Machine-learning estimates, not calculations

compound	method	remark	work of separation [J/m²]
LaZn5(0001) with a hexagonal La(0001) overlayer	ML-r²SCAN+rVV10	-	2.59
TaN(11-20) (P-6m2) with a Mo(110) overlayer	ML-r²SCAN+rVV10	-	4.45
Fm-3m AcH2(111) on Fm-3m Cs2PbCl6(111)	ML-r²SCAN+rVV10	this method failed a lab check: work of separation	2.61
Al3Sc(111) bonded to BaO-ended BaSnO3(001)	ML-r²SCAN+rVV10	this method failed a lab check: a work of adhesion's change between two substrates	0.92
CuS(0001) with a Ti4O5(101) overlayer	ML-r²SCAN+rVV10	-	4.08
CuBSe2(110) with a Pd3B(010) overlayer	ML-r²SCAN+rVV10	this method failed a lab check: work of separation	1.43
Fm-3m Co(111) on Pnma PtSi(101)	ML-r²SCAN+rVV10	-	3.6
PtP2(110) with a BeTe(110) overlayer	ML-r²SCAN+rVV10	-	1.55
P63/mmc Be(0001) on C2/m NbTe2(20-1)	ML-r²SCAN+rVV10	-	0.47
P213 CoSi(110) on Pm-3m RbCaF3(110)	ML-r²SCAN+rVV10	this method failed a lab check: work of separation	0.91
BaMg2Sb2(0001) with an AuBr(001) overlayer	ML-r²SCAN+rVV10	-	0.34
RuAl(100) with a Ni2Si(001) overlayer	ML-r²SCAN+rVV10	-	5.21
Pnma SrNbO3(101) on Pm-3m ThTe(100)	ML-r²SCAN+rVV10	-	3.25
Ir(111) on B-ended HfB2(0001) (aluminium diboride structure)	ML-r²SCAN+rVV10	this method has passed no lab check, and failed one on pairs that react	4.86
SrCN2(01-12) with a LaSF(101) overlayer	ML-r²SCAN+rVV10	-	0.97
Y3Ge4(001) with a HoAs(100) overlayer	ML-r²SCAN+rVV10	-	1.24
RbTmS2(0001) with a Ta2C(0001) overlayer	ML-r²SCAN+rVV10	this method failed a lab check: work of separation	0.4
CaMg2N2(0001) with a Ti(0001) overlayer	ML-r²SCAN+rVV10	this method failed a lab check: work of separation	1.67
Mo(110) bonded to anatase-structured TiO2(001)	ML-r²SCAN+rVV10	this method failed a lab check: a work of adhesion's change between two substrates	2.22
MgSe2(110) with a BAs(110) overlayer	ML-r²SCAN+rVV10	-	0.77
Fm-3m Rh(111) on Ccce AuSn4(001)	ML-r²SCAN+rVV10	-	2.68
Fm-3m BaF2(110) on F-43m ScPdSb(110)	ML-r²SCAN+rVV10	-	1.12
TiSi(210) with an YCu5(10-10) overlayer	ML-r²SCAN+rVV10	-	2.62
MgCN2(01-12) with a Cu(111) overlayer	ML-r²SCAN+rVV10	this method failed a lab check: work of separation	0.63